Estimates, from a fitted model

For each compound: ML-estimated volume per atom [Å³/atom]; ML-estimated Debye temperature θ_D [K]
HoCd3 is 23 213
Tb(BiO2)3 [#15] is 16.1 259
Ga5NiSb is 18.5 280
Zn0.06Hg0.94Te is 33 140
CaIrF6 [#148] is 15.0 207
ZrH5C7OF5 is 11.4 248
Sm2TbC2 [P42/mnm] is 21 257
C4Li5O2NCl2 is 13.2 370
Ga5S5Br is 23 255
TbSnSe is 25 234
Zn2BiH8C4N2O3 is 11.0 267
Cd2Gd is 24 196
TbGa2Mo2 is 18.1 308
WC4O4Cl6 is 20 174
KCdAs is 28 217
C16H8S12I3Cl4 [#2] is 17.7 185
Te2WO9 is 12.0 470
FeVSbO6 is 10.5 587
Cs2Mo9Se11 is 24 182
Au4In2Li is 18.0 156
BH4SeCl3C6O2 is 14.6 225
Y2Hg3GeI8 is 38 113
HAg3(IrO3)2 is 12.3 230
Rb2CaP2O7 is 15.5 379